Crystal & Symmetry & System & Functional & Remark & Result \\
\hline
Al$_3$Gd & P6$_3$/mmc & (0001) facet & ML-r2SCAN & - & specific surface energy 1.34 J m-2 \\
Ag4Sb4S7O & P21/m & - & ML-r²SCAN+rVV10 & - & ΔE$_f$ -0.30 eV per atom \\
Al$_2$CaBa$_2$As$_4$ & C2/m & Bi incorporated on the Ca sublattice, in the growth environment that most promotes this defect & ML-r²SCAN+rVV10 with HSE06 band edges & further charges may be stable & formation energy (E$_F$ = E$_g$/2) 0.44 eV \\
BaSn2P2S8 & P-3m1 & - & an ML model of an optimally tuned hybrid with spin-orbit coupling & - & estimated band-gap energy 2.27 eV \\
Mn$_{23}$Cd$_6$ & Fm$\bar{3}$m & pair of Cd_Mn and Mn_Cd antisite defects, charge: 0 & ML-r2SCAN & - & formation energy of a pair of neighbouring anti-site defects 0.02 eV \\
NbZrN & P4/nmm & - & ML-r2SCAN & - & B$_0$ 218 GPa \\
amorphous Si49Sc43Al8 oxide & - & - & ML-r2SCAN & a learned potential made the glass & estimated energy gap including band tails 4.30 eV \\
LiHfNi4 & F-43m & (100) surface & ML-RPBE & - & *CO adsorption energy ΔE from RPBE -1.89 eV \\